Every entry in this file is a machine-learned estimate of what the listed functional would return, not a calculated or measured result. Some random noise has been added.

Within the ML-predicted HSE06 approximation, the attachment energy (one extra neutral interstitial joining a neutral cluster, positive if bound) for diamond-cubic germanium containing one niobium atom in an interstitial position attached to a single Si3V defect takes the value 3.42 eV.
For a system consisting of the Fe(110)/rock salt-type CaO(001) junction incorporating chlorine at a dose of 7.9e14 cm^-2 (remark: this method failed a lab check: a work of adhesion's change between two substrates), the ML-predicted r²SCAN+rVV10 work of separation (relaxed, with the impurity staying on whichever surface gives the lower energy) is 0.45 J/m^2.
Method: ML-predicted r2SCAN; property: dopant segregation energy (best interface site relative to the semiconductor interior, negative if the interface is preferred); structure: an extra nitrogen atom between lattice sites at the interface of Rh on Si(111) (remark: an idealized interface); value: -1.5 eV.
Question: For the sulfur interstitial in the interfacial region of NiSi (MnP type)/Ge(110) (remark: an idealized interface), what is the interfacial dopant segregation energy in ML-predicted r2SCAN? Answer: about -1.9 eV.
This section concerns a layer of Y(0001) on a substrate of rock salt-type HfC(001) with hydrogen impurities at 1.0e15 cm⁻² sandwiched between them (remark: not checked against measurements), whose film-substrate work of separation (including relaxation, with the impurity remaining on the surface where it is more stable) in ML-predicted r2SCAN is 2.4 J/m^2.
Based on ML-predicted r²SCAN+rVV10, the relaxed separation work for the TiN(001)/TiSi2(001) (C49 type) interface after the addition of carbon impurities at 1.1e15 cm⁻² (remark: this method has passed no lab check, and failed one on pairs that react) is estimated at about 0.3 J/m^2.
The table lists the ML-predicted HSE06 association energy (isolated defects minus complex) for neutral pair from neutral constituents for the Sb–Sb complex (Sb_As–Sb_As) in cubic BAs (F-43m, no. 216) as -0.04 eV.
Applied to an extra ruthenium atom between lattice sites located at the SiGe(110)/ErZn12 boundary (remark: an idealized interface), ML-predicted r2SCAN gives the segregation energy (negative when the best interface site is more stable than a site inside the semiconductor) as about -1.9 eV.
For the E_bind for neutral pair from neutral constituents (energy released on pairing) for a hafnium interstitial complexed with substitutional phosphorus in Ge, the ML-predicted HSE06 value is 0.61 eV.
ML-predicted r²SCAN+rVV10 puts the relaxed adhesion energy (work per area to split the interface, minimized over which surface keeps the impurity) for Cr(110) in contact with niobium monoxide-type NbO(110) across an interface containing chlorine at a dose of 1.3e15 cm^-2 (remark: this method has passed no lab check, and failed one on pairs that react) at 1.97 J/m^2.
Property: segregation energy (negative when the best interface site is more stable than a site inside the semiconductor); system: interstitial gold at the Ta2B/Si(111) interface (remark: an idealized interface); ML-predicted r2SCAN value: -2.77 eV.
Turning to the Ca/Si(110) interface with antimony substituting for Si (remark: an idealized interface), the ML-predicted r2SCAN dopant segregation energy (best interface site relative to the semiconductor interior, negative if the interface is preferred) amounts to -2.0 eV.
Q: What is the ML-predicted HSE06 pair binding energy (neutral pair from neutral constituents, energy released on pairing) for the Au_i-Nb_In complex in InGaZnO4 (P2/m, modeled as an ordered alloy)? A: about 0.9 eV.
